Machine-learning estimates for possibly hypothetical materials.

Within ML-r2SCAN, 41.2Al2O3·34.2Y2O3·24.6SiO2 glass (remark: a learned potential made the glass) is found to have a formation energy of -3.37 eV/atom. cubic TaIr3(100) on top of tetragonal LaOBr(001), fit 2 was studied in ML-r2SCAN+rVV10 (remark: this method failed a lab check), where its work of separation equals 0.75 J/m².